Output of a DFT surrogate

We ran ML-r2SCAN on amorphous SiO2/HfO2 with an oxide layer of 75% Yb and 25% Ge (remark: a learned potential made the glass; this method failed a lab check; the HfO2 is largely crystalline) and found that its ΔV_T is -0.212 V.
We ran ML-r2SCAN on a (11-23)-oriented surface of hexagonal Ta5N6 in No. 193 and found that its surface energy σ is 2.29 J/m^2.